Within ML-r²SCAN+rVV10 shifted to the HSE06 gap, Er6NiI10 (space group #2) is found to have an optical absorption edge at 10 μm⁻¹ (direct transitions only) of 1.51 eV.
ordered Mg0.8Zn0.2S (space group #4) was studied in ML-r²SCANh, where its estimated direct gap E_g^dir equals 4.43 eV.
Within ML-r²SCAN, Ca3V2Al (space group Cmmm) is found to have an unscreened free-electron (Drude) plasma energy of 2.25 eV.
Mg4Pd4GeSb3 (space group P-43m) was studied in ML-r²SCAN+rVV10, where its net magnetic moment μ equals 0.000 μ_B/atom.
B7MoInSi7Sb16 (space group #1) was studied in ML-r²SCAN+rVV10, where its energy by which FM order is favored over the best competing order equals -5 meV per magnetic atom.
Within ML-r²SCAN, BeSe (space group P41212) is found to have a position of the strongest infrared absorption band of 475 1/cm.
KAu3Fe(C2O4)3 (space group #15) was studied in ML-r²SCAN+U, where its estimated direct gap E_g^dir equals 1.87 eV.
Cs2Pb(CO3)2 (space group #166) was studied in ML-r²SCAN with spin–orbit coupling, where its r2SCAN gap with SOC equals 3.55 eV.
Within ML-r²SCAN+rVV10, melt-quenched amorphous Si-Ga-O (cation ratio Si:Ga = 78:22) (remark: a learned potential made the glass) is found to have an average cation CN of 4.00.
Ti3P-type Ta3Ge was studied in ML-r²SCAN, where its interband part of Im ε(ω) at a photon energy of 0.75 eV equals 55.
LiInTeSe (space group Cc) was studied in ML-r²SCAN+rVV10 and r²SCAN, where its largest shear piezoelectric strain coefficient equals 8.7 pC/N.
Sn2V3O9 (space group #1) was studied in ML-r²SCAN+U shifted to the HSE06 gap, where its Δn(λ → ∞) equals 0.271.
Within ML-r²SCAN+rVV10, Ba4SrMgTe4Se2 (space group #47) is found to have an estimated E_g^SOC of 1.59 eV.
TaNb3Ga2As4Pt12 (space group #164) was studied in ML-r²SCAN, where its interband part of Im ε(ω) at a photon energy of 0.5 eV equals 52.
CaHg3C2F12 (space group #221) was studied in ML-r²SCAN shifted to the HSE06 gap, where its ideal solar cell efficiency for a 0.5 μm thick absorber with direct absorption only equals 0.7 %.
LiAgCr2O7 (space group Pnma) was studied in ML-r²SCAN shifted to the HSE06 gap, where its birefringence at 589 nm equals 0.225.